Estimates from a network trained on simulations for real and hypothetical materials (not calculations).

| Compound | Symmetry | System | Functional | Remark | Result |
|---|---|---|---|---|---|
| Al2Ga2Mn | Pn-3m | - | ML-DFT-r2SCAN | - | plasma energy ħω_p 3.36 eV |
| GaTlSi3O8 | P-1 | - | ML-DFT-r2SCAN | - | high-frequency dielectric constant ε∞ 2.80 |
| amorphous Ge0.7La0.3N2.35 on InAlAs2 | - | - | ML-r²SCAN with hybrid band edges | a learned potential made the glass; this method failed a lab check | conduction band discontinuity (barrier for electrons) 0.96 eV |
| SnO2 | P42/mnm | In_Sn center | ML-DFT-HSE06 | further charges may be stable | (0/+) donor level above the valence band 0.13 eV |
| RbMgF3 | P63/mmc | F vacancy | ML-DFT-HSE06 | further charges may be stable | (0/+) donor level above the valence band 7.40 eV |
| RbLiTiO3 | C2/c | (11-1) surface, from the bulk band edges | ML-DFT-HSE06 | - | ionisation energy 5.84 eV |
| ZnTiN2 | Pna21 | Li on Zn's site | an ML model of the study of a defect (r²SCAN, against HSE06's band edges, with one trapped carrier's self-interaction removed) | further charges may be stable | ΔHf of the defect at EF = E_VBM + Eg/2 in its most favorable growth limit 0.97 eV |
| HfB2 on InGaP2(001) | - | - | ML-DFT-r2SCAN | - | energy per unit interface area 1.45 J m⁻² |